Q: What does ML-r2SCAN+rVV10 give for non-crystalline silicon sodium germanium aluminum oxide (Si0.7Na0.14Ge0.11Al0.05O1.765) (remark: a learned potential made the glass)?
A: The elastic modulus is 60 GPa.

Q: What does ML-r2SCAN+rVV10 give for amorphous Al64Ta36 oxide (remark: a learned potential made the glass)?
A: The elastic modulus is 126 GPa.

Q: What does ML-r2SCAN+rVV10 give for non-crystalline aluminum hafnium zirconium oxide (Al0.77Hf0.17Zr0.06O1.615) (remark: a learned potential made the glass)?
A: The elastic modulus is 157 GPa.

Q: What does ML-r2SCAN+rVV10 give for Ge$_{0.52}$La$_{0.28}$Si$_{0.2}$O$_{1.353}$N$_{0.338}$ glass (remark: a learned potential made the glass)?
A: The elastic modulus is 83 GPa.